ML-r2SCAN predicts that ZnGa₂TiO₆ [P6₃mc] has an electron effective mass including polaronic renormalisation of 2.3 m₀.